At the ML-r²SCAN+rVV10 level, RbGaPo2 in I4/mcm shows a m*$_{DOS}$,h of 1.63 m_0.
According to ML-r²SCAN+U shifted to the HSE06 gap, Ag2KFeF6 in Fm-3m has a linear absorption coefficient (direct transitions, 589 nm) of 0.0 per μm.